Properties predicted by machine learning (not simulated directly)

With ML-HSE06, we obtain for Ac2P3N7 (C2/c) an estimated energy band gap of 4.27 eV.
Calculations on ThTe8 (C2/c) with ML-HSE06 yield an estimated energy band gap of 0.59 eV.
With ML-HSE06, we obtain for RbAgLuF5 (C2/c) an estimated energy band gap of 4.72 eV.
With ML-HSE06, we obtain for B5 Ca6 Ga18 O6 S36 Tl1 (P1) an estimated energy band gap of 2.78 eV.
Calculations on As1 S7 Sb2 Si1 (P2/c) with ML-HSE06 yield an estimated energy band gap of 1.92 eV.
Calculations on C17H13N3O6 (P-1) with ML-GW (G0W0@r2SCAN) yield an estimated energy band gap of 3.96 eV.
Calculations on B1 Bi1 F1 Fe1 O4 (Pcca) with ML-HSE06 yield an estimated energy band gap of 3.52 eV.
With ML-HSE06, we obtain for Ca1 Ce1 F8 Na2 (I-4m2) an estimated energy band gap of 4.75 eV.